# Neural-network predictions for real and hypothetical materials

Rb$_{3}$Si$_{19}$B$_{4}$ (space group P$\bar{4}$3n, cubic) | ML-r²SCAN | shear modulus: 61 GPa